Output of a DFT surrogate for real and hypothetical materials.

ML-r²SCAN+U and HSE06 run on CrTiTaO6 (chromium titanium tantalum oxide) (P4_2nm, No. 102) finished: largest clamped film e31f = 0.61 C/m²
ML-r²SCAN+rVV10 and r²SCAN run on BaLa2Se4 (barium lanthanum selenide) (I-42d, No. 122) finished: largest clamped film e31f = 0.37 C/m²
ML-r2SCAN run on barium gallate (Ama2, No. 40) finished: largest clamped film e31f = 0.75 C/m²
ML-r²SCAN+rVV10 and r²SCAN run on ordered MgTe0.5S0.5 (R3m, No. 160) finished: largest clamped film e31f = 0.251 C/m²
ML-r2SCAN run on LiSm3SiS7 (P6_3, No. 173) finished: largest clamped film e31f = 0.92 C/m²
ML-r2SCAN run on TiNbVFeSb2 (F-43m) finished: largest clamped film e31f = 2.19 C/m²
ML-r2SCAN run on Pb4ZrHf3O12 (lead zirconium hafnium oxide) (I4mm, No. 107) finished: largest clamped film e31f = 5.0 C/m²